Machine-learning estimates, not calculations

estimated r²SCAN+rVV10 run on Im-3m Na(110) on R-3m Bi4Se3(0001) finished: work of separation = 0.88 J/m²
estimated r²SCAN+rVV10 run on orthorhombic Pd2B (101) grown on orthorhombic PtO2 (010) (remark: this method failed a lab check: work of separation) finished: work of separation = 2.31 J/m²
estimated r²SCAN+rVV10 run on P4/mmm CoPt(001) on R-3m Sb2Te3(0001) (remark: this method failed a lab check: work of separation) finished: work of separation = 2.23 J/m²
estimated r²SCAN+rVV10 run on monoclinic Pt3Si (11-1) grown on cubic TmMg (110) finished: work of separation = 4.11 J/m²
estimated r²SCAN+rVV10 run on Pnma NaMgF3(010) on Pnma Ba3GeO(010) finished: work of separation = 0.85 J/m²
estimated r²SCAN+rVV10 run on Pt (111)/ZnTiO3 (10−14) (ilmenite structure) (remark: this method failed a lab check: a work of adhesion's change between two substrates) finished: work of separation = 1.19 J/m²
estimated r²SCAN+rVV10 run on orthorhombic Li2PdO2 (001) grown on orthorhombic LaOS (110) finished: work of separation = 1.03 J/m²
estimated r²SCAN+rVV10 run on monoclinic ZrS3 (001) grown on tetragonal CuBSe2 (103) finished: work of separation = 0.34 J/m²